# Predictions of a model fitted to DFT for possibly hypothetical materials (not calculations)

ML-r2SCAN meta-GGA run on Y2PtCu (#227) finished: K0 = 94 GPa
ML-r2SCAN meta-GGA run on Lu4AlFeO11 (#111) finished: K0 = 172 GPa
ML-r2SCAN meta-GGA run on BiAlTe3 (Cm) finished: K0 = 17 GPa
ML-r2SCAN+rVV10 run on Ta3Se2 (I4/mmm) finished: K0 = 78 GPa
ML-r2SCAN+U run on Cs4MgV4CuO14 (#136) finished: K0 = 39 GPa
ML-r2SCAN meta-GGA run on RhAuO4 (#109) finished: K0 = 210 GPa
ML-r2SCAN meta-GGA run on Li2U2B2OsC2 (#156) finished: K0 = 124 GPa
ML-r2SCAN meta-GGA run on La2Pt6GaS (#166) finished: K0 = 146 GPa